To the reader: each result here is what a machine-learned model estimates the named functional would give, not a calculation or measurement. Some random noise has been added.

The short answer is that the ML-r2SCAN dopant segregation energy for interstitial Ni at the buried interface of ScNiSi (relaxed from COD 1523283)-covered Si(111) (remark: an idealized interface) is -1.3 eV.
The ML-r2SCAN prediction for the dopant segregation energy (best interface site relative to the semiconductor interior, negative if the interface is preferred) of the Li/Si(001) interface with the In_Si substitutional defect (remark: an idealized interface) is -1.7 eV.
Applied to an extra Li atom between lattice sites located at the Ge(001)/ZrSi2 boundary (remark: an idealized interface), ML-r2SCAN gives the energy of segregation (dopant at the optimal interface site minus dopant in the semiconductor) as -0.8 eV.
The ML-r2SCAN result for the segregation energy (dopant energy at the best interface site minus that inside the semiconductor) of a single Nb interstitial at the interface of Co on SiGe(110) (remark: an idealized interface) is about -2.3 eV.
For the segregation energy per dopant atom of the PdSn3/Si(001) heterointerface hosting the Ga-on-Si substitution (remark: an idealized interface), ML-r2SCAN yields -0.78 eV.
The predicted interfacial segregation energy (energy at the preferred interface site, taking the semiconductor interior as zero) for a single Mo interstitial at the interface between Ti2Pd (relaxed from COD 1522585) and Si(110) (remark: an idealized interface), using ML-r2SCAN, is about -2.3 eV.
If ML-r2SCAN is used for one Zn atom in an interstitial position placed at the amorphous Zn0.7Zr0.3O1.3-on-Si(001) interface (remark: an idealized interface; a learned potential made the glass), the resulting minimum segregation energy (interface minus semiconductor interior, at the most favourable site) is -1.0 eV.
Density functional theory with ML-r2SCAN puts the energy of segregation (dopant at the optimal interface site minus dopant in the semiconductor) for substitutional N at the interface between LaZn4 (relaxed from COD 2018489) and Si(001) (remark: an idealized interface) at about -2.73 eV.
For CoSi (FeSi type) on Ge(111) with the C interstitial at the interface (remark: an idealized interface), we find the ML-r2SCAN dopant segregation energy (best interface site relative to the semiconductor interior, negative if the interface is preferred) to be -1.6 eV.
Note that the ML-r2SCAN interfacial segregation energy for the Cr interstitial at the interface of Si(111) with an overlayer of K (bcc) (remark: an idealized interface) is -0.7 eV.
Within the ML-r2SCAN approximation, the dopant segregation energy for the Al-on-Si substitution at the boundary between SiGe(110) and a film of AuCu (relaxed from COD 9004223) (remark: an idealized interface) takes the value about -1.4 eV.
Estimated segregation energy per dopant atom for an interface between Ta2Co (relaxed from COD 1524529) and Si(111) containing interstitial Cu (remark: an idealized interface) (ML-r2SCAN): -1.1 eV.
For substitutional Ga at an interface site in the Lu3Si5/Si(111) stack (remark: an idealized interface), we find the ML-r2SCAN segregation energy (energy change on moving the dopant from inside the semiconductor to its most stable interface site) to be about -1.1 eV.
Applied to the Fe_i defect at the boundary between Si(110) and a film of La (remark: an idealized interface), ML-r2SCAN gives the segregation energy (negative when the best interface site is more stable than a site inside the semiconductor) as -2.6 eV.
At the ML-r2SCAN level, the solute segregation energy (energy with the dopant at its preferred interface site less that with it in the semiconductor) for the Nb interstitial at the plane of contact between Sb (arsenic type) and Si(001) (remark: an idealized interface) is about -0.3 eV.
